A machine-learned model estimated all of the following values to approximate the stated functional; they are not calculations or measurements. Some random noise has been added.

For the interface segregation energy (referenced to the dopant inside the semiconductor, negative if the best interface site attracts it) for the Ir2Si/Si(111) heterointerface hosting a single Be atom replacing Si (remark: an idealized interface), the ML-estimated r2SCAN meta-GGA value is about -1.8 eV.
The ML-estimated r2SCAN meta-GGA data give the interfacial dopant segregation energy for an interstitial vanadium atom sitting between the Ca (fcc) film and the Si(001) surface (remark: an idealized interface) as -1.6 eV.
For an extra Hf atom between lattice sites at the junction of W and SiGe(001) (remark: an idealized interface), ML-estimated r2SCAN meta-GGA gives the segregation energy (best interface site versus semiconductor bulk, negative values favour pile-up) as about -3.0 eV.
Checked the ML-estimated r2SCAN meta-GGA segregation energy (final minus initial energy as the dopant leaves the semiconductor interior for the best interface site) for the Co_i defect at the buried interface of Nb3Ge-covered Si(001) (remark: an idealized interface) and got -2.1 eV.
The dopant segregation energy for the Ni_i defect at the plane of contact between TiPdGe and Si(001) (remark: an idealized interface), according to ML-estimated r2SCAN meta-GGA, is -1.48 eV.
The ML-estimated r2SCAN meta-GGA minimum segregation energy (interface minus semiconductor interior, at the most favourable site) for Fe at an interstitial site at the junction of a-Al0.8Y0.2O1.5 and Ge(001) (remark: an idealized interface; a learned potential made the glass) is -1.01 eV.
For the Ge_Si substitutional defect at the interface between PdGa and Si(001) (remark: an idealized interface), we find the ML-estimated r2SCAN meta-GGA interfacial dopant segregation energy to be 0.0 eV.
ML-estimated r2SCAN meta-GGA | Ga occupying one Si site at the junction of a-Hf0.6Mg0.4O1.6 and Si(001) (remark: an idealized interface; a learned potential made the glass) | segregation energy | 0.0 eV
With exchange and correlation described by ML-estimated r2SCAN meta-GGA, the bulk-to-interface transfer energy (dopant energy at the best interface site minus that in the semiconductor) for the Pt_i defect where NiP3 meets Si(110) (remark: an idealized interface) is about -1.32 eV.
The ML-estimated r2SCAN meta-GGA value of the interface segregation energy for substitutional Ga at the interface that Si(110) forms with Hf2Cu (remark: an idealized interface) is -1.04 eV.
